crystal & theory & remark & n-SBH [eV] \\
\hline
monoclinic NbSe$_3$ (10$\bar{2}$)/cubic KMgF$_3$ (100) contact & ML-r2SCAN+rVV10 with HSE06 band edges & this method failed a lab check & 5.30 \\